Machine-learning estimates, not calculations

| Crystal | Space group | System | Method | Result |
|---|---|---|---|---|
| α-Al2O3 | R-3c | complex of vanadium at an interstitial site and oxygen-site fluorine | ML-HSE06 | binding energy (positive if they attract) (F_O(+1) + vanadium_i(+2) → F_O–vanadium_i(+3)) -0.76 eV |
| 4H-SiC | - | bismuth at a silicon site beside substitutional boron on the silicon sublattice | estimated HSE06 | pair binding energy at total charge 0 0.75 eV |
| cubic ZnSe | - | Cu substituting for Zn directly beside an interstitial Be atom | ML-HSE06 | binding energy (positive if they attract) (between neutral defects) 2.43 eV |
| β-Ga2O3 | - | substitutional S on the O site adjacent to a single F interstitial | estimated HSE06 | fixed-charge binding energy for S_O(0) + F_i(-1) → S_O–F_i(-1) 0.25 eV |
| diamond cubic Si | Fd-3m | Pt on Si's site next to interstitial N | ML-predicted HSE06 | energy gain upon Pt_Si(0) + N_i(0) → Pt_Si–N_i(0) 1.47 eV |
| InGaZnO4 | P2/m | Ge replacing a Ga atom beside an Ag_In substitution, an ordered alloy | ML-estimated HSE06 | binding energy with the Fermi level at the conduction band's bottom 0.66 eV |
| bixbyite In2O3 | - | copper atom at an interstitial site beside substitutional silicon on the oxygen sublattice | ML-estimated HSE06 | binding energy for E_F pinned at mid-gap -1.01 eV |
| zinc-blende GaAs | - | Si in place of one As atom next to interstitial O | surrogate HSE06 | association energy for Si_As(-1) + O_i(0) → Si_As–O_i(-1) 0.37 eV |
| C | Fd-3m | O on C's site next to interstitial K | ML-predicted HSE06 | energy lowering upon pairing, O_C(-2) + K_i(+1) → O_C–K_i(-1) 5.13 eV |
| polar orthorhombic HfO2 | Pca21 | Fe_Hf-Li_Hf complex | surrogate HSE06 | binding energy associated with Fe_Hf(+1) + Li_Hf(0) → Fe_Hf–Li_Hf(+1) 0.59 eV |
| wurtzite AlN | - | Na replacing an Al atom next to the Al vacancy | surrogate HSE06 | neutral-state association energy 2.02 eV |
| α-quartz SiO2 | - | substitutional cadmium on the silicon sublattice next to zinc in place of one silicon atom | estimated HSE06 | binding energy when E_F lies at mid-gap -1.86 eV |
| BN | F-43m | F_N-Na_i complex | ML-HSE06 | binding energy (positive if they attract) (F_N(-2) + Na_i(+1) → F_N–Na_i(-1)) 3.37 eV |
| zinc-blende SiGe | - | interstitial Fe atom paired with an extra Cr atom between lattice sites at nearest-neighbour distance, an ordered alloy | estimated HSE06 | binding energy (positive if they attract) (Fermi level at the conduction band's bottom) 0.54 eV |
| HfZrO4 | Pc | complex of the O_Zr substitutional defect and Y at a site normally held by Hf at nearest-neighbour separation, an ordered alloy | ML-predicted HSE06 | binding energy (positive if they attract) (between neutral defects) 1.6 eV |
| bulk 2H-WS2 | - | arsenic in place of one tungsten atom paired with an extra, interstitial iron atom | ML-estimated HSE06 | neutral-state association energy 1.74 eV |
| wurtzite GaN | P63mc | first-neighbour pair formed by N at an interstitial site and the Sc_Ga substitutional defect | surrogate HSE06 | binding energy, neutral complex from neutral partners 0.52 eV |
| rutile SnO2 | P42/mnm | Sb_Sn substitution next to a C_i interstitial | ML-predicted HSE06 | binding energy (positive if they attract) (Sb_Sn(+1) + C_i(+2) → Sb_Sn–C_i(+3)) -0.43 eV |
| β-Si3N4 | P63/m | B_Si-Sc_Si pair | estimated HSE06 | complex binding energy for total charge 0 1.04 eV |
| alpha-quartz GeO2 | - | complex of P in place of one Ge atom and a Ni interstitial | estimated HSE06 | binding energy, neutral complex from neutral partners 0.27 eV |
| zinc-blende GaSb | - | complex of P on the Ga sublattice and an extra F atom between lattice sites at nearest-neighbour separation | ML-estimated HSE06 | pair binding energy for a Fermi level at the valence band's top 0.49 eV |
| zinc-blende ZnS | - | extra Co atom between lattice sites and Fe at an interstitial site on neighbouring sites | ML-predicted HSE06 | binding energy (positive if they attract) (Co_i(+1) + Fe_i(+2) → Co_i–Fe_i(+3)) -0.7 eV |
| HfSiO4 | I41/amd | nearest-neighbour pair of In substituting for Hf and a single C interstitial | estimated HSE06 | pair binding energy at total charge +1 1.4 eV |
| MgO | Fm-3m | substitutional Ga on the Mg site paired with Ge on the Mg sublattice at nearest-neighbour distance | ML-HSE06 | binding energy associated with Ga_Mg(-1) + Ge_Mg(-1) → Ga_Mg–Ge_Mg(-2) 0.49 eV |